Surrogate-model predictions

estimated r2SCAN+rVV10 predicts that P63/mmc Ti2AlN(0001) on I4/mmm TiAl3(001) has an interfacial work of separation of 4.53 J/m2.
estimated r2SCAN+rVV10 predicts that Fd-3m NdPt2(110) deposited on R-3m B13C2(01-12) has an interfacial work of separation of 3.57 J/m2.
estimated r2SCAN+rVV10 predicts that P42/mnm CrO2(100) on I4/mcm Co2B(110) has an interfacial work of separation of 2.31 J/m2.
estimated r2SCAN+rVV10 gives Fm-3m GdSb(100) deposited on Aea2 Si2CN4(100) (remark: this method failed a lab check: work of separation) an interfacial work of separation of 1.39 J/m2.
estimated r2SCAN+rVV10 gives Pm-3m MgAg(100) deposited on P42/mnm MgF2(100) (remark: this method failed a lab check: work of separation) an interfacial work of separation of 0.55 J/m2.
estimated r2SCAN+rVV10 predicts that Pnma GeSe(100) deposited on I4/mmm Bi2O2Te(101) has an interfacial work of separation of 0.42 J/m2.
estimated r2SCAN+rVV10 gives P-31m Li2ZrF6(10-10) deposited on Pnma Ca2SiO4(100) an interfacial work of separation of 0.76 J/m2.
estimated r2SCAN+rVV10 predicts that I-42d CuAlS2(110) deposited on F-43m CuI(110) has an interfacial work of separation of 0.23 J/m2.
estimated r2SCAN+rVV10 predicts that the BiOCl(001)/Pd(111) interface (remark: this method failed a lab check: a work of adhesion's change between two substrates) has an interfacial work of separation of 0.6 J/m2.
estimated r2SCAN+rVV10 predicts that P6/mmm LaCu2(0001) deposited on P63/mmc MoSe2(0001) (remark: this method failed a lab check: work of separation) has an interfacial work of separation of 1.09 J/m2.
estimated r2SCAN+rVV10 gives R-3m SrSn2As2(0001) on Fm-3m Pb(111) an interfacial work of separation of 0.62 J/m2.
estimated r2SCAN+rVV10 predicts that P63/mmc Tc(10-10) deposited on Fm-3m LaS(100) has an interfacial work of separation of 2.09 J/m2.
estimated r2SCAN+rVV10 gives P63/mmc NiAs(10-10) deposited on R-3 MgTiO3(01-12) (remark: this method failed a lab check: work of separation) an interfacial work of separation of 0.59 J/m2.
estimated r2SCAN+rVV10 gives P42/mnm CrO2(100) deposited on Imma BaPbO3(121) (remark: this method failed a lab check: work of separation) an interfacial work of separation of 2.39 J/m2.
estimated r2SCAN+rVV10 predicts that Pbam Ti9Se2(010) deposited on Pm-3m HfRu(100) has an interfacial work of separation of 3.7 J/m2.
estimated r2SCAN+rVV10 gives Pm-3m TaIr3(111) deposited on P63/mmc Ti2GaC(0001) an interfacial work of separation of 5.62 J/m2.
estimated r2SCAN+rVV10 gives the Ti-ended CaTiO3(010)/Ag(111) interface (remark: this method failed a lab check: a work of adhesion's change between two substrates) an interfacial work of separation of 0.8 J/m2.
estimated r2SCAN+rVV10 predicts that P63/mmc ZrNi3(10-10) deposited on P63/mmc Dy(0001) has an interfacial work of separation of 3.7 J/m2.
estimated r2SCAN+rVV10 gives the LiAlO2(100)/Ca(111) interface (remark: this method failed a lab check: a work of adhesion's change between two substrates) an interfacial work of separation of 0.4 J/m2.
estimated r2SCAN+rVV10 gives Pm-3m FeNi3(111) on Im-3m V(110) an interfacial work of separation of 5.55 J/m2.
estimated r2SCAN+rVV10 gives Pnma TiSi(110) deposited on R-3m BaGeF6(01-12) (remark: this method failed a lab check: work of separation) an interfacial work of separation of 0.98 J/m2.
estimated r2SCAN+rVV10 predicts that P63/mmc AuSn(0001) on R-3m RbNdSe2(0001) (remark: this method failed a lab check: work of separation) has an interfacial work of separation of 0.69 J/m2.
estimated r2SCAN+rVV10 predicts that Fm-3m Rb2SnCl6(100) on Aea2 Si2CN4(100) has an interfacial work of separation of 0.33 J/m2.
estimated r2SCAN+rVV10 predicts that I41/amd Sn(100) on P-6m2 WC(10-11) has an interfacial work of separation of 2.69 J/m2.